Estimates, from a fitted model

ML-estimated Debye temperature Θ_D [K]
Ca0.8Mg0.2NiB0.97N0.94: 522
Sc6SnN5: 625
Na3Ca2Al3SiGe3: 314
Pt0.3Ag0.7: 254
V0.9Nb0.1: 357
SrPt: 195
Pb0.07Sn0.93Se0.4Te0.6: 194
K15Zn4: 107
Cr0.95Rh0.05B4: 1123
Y2InO (No. 194): 329
HoOs4As12: 346
Eu5In4Bi5 (No. 104): 144
LuSiGe: 320
SrMoSiS5: 293
DyZn2Sb2 (No. 164): 226
B3W7: 448
LaPd4Ge12 (Im-3): 236
Y2.05Tb0.1Ru5In2: 280
Zn5B2As: 348
NbGaP2: 386
KSi17As2: 481
ZrTi2Ga2Pd2As4: 308
TlBr3: 104
YPb3B: 162
TbZn0.75Si0.25Pb: 223
Zn0.7Mn0.3Te: 202
Li0.3TaTe0.2S1.8: 243
TiLa2S4 (No. 12): 302
W5CCl2: 244
Fe2CuO3: 433
LiPd2Si0.94Sn0.06: 285
SrNi2Sb2: 233